Task: estimate the ML-r2SCAN+rVV10 result for AlRbS2 in C2/c, no. 15 (at T = 300 K).
Answer: median mean free path Λ of thermal energy carriers 6.1 nm

Task: estimate the ML-r2SCAN meta-GGA result for BiEuBa3O6 in R-3, no. 148 (at T = 300 K).
Answer: median mean free path Λ of thermal energy carriers 15.4 nm

Task: estimate the ML-r2SCAN+rVV10 result for indium monosulfide in P-6m2, no. 187 (at T = 300 K).
Answer: median mean free path Λ of thermal energy carriers 80 nm

Task: estimate the ML-r2SCAN meta-GGA result for GaCs2 in Pnma (at 300 K).
Answer: median mean free path Λ of thermal energy carriers 9.0 nm

Task: estimate the ML-r2SCAN meta-GGA result for MgCaSr3B6O14 in P2, no. 3 (at T = 300 K).
Answer: median mean free path Λ of thermal energy carriers 21.8 nm

Q: What does ML-r2SCAN meta-GGA give for pyrochlore ytterbium titanate (at T = 300 K)?
A: The median mean free path Λ of thermal energy carriers is 13.0 nm.

Task: estimate the ML-r2SCAN meta-GGA result for Al2MnTeS3 in P1, no. 1 (at T = 300 K).
Answer: median mean free path Λ of thermal energy carriers 123 nm

Q: What does ML-r2SCAN+rVV10 give for MgErLiTe3 in Cmcm, no. 63 (at T = 300 K)?
A: The median mean free path Λ of thermal energy carriers is 20.2 nm.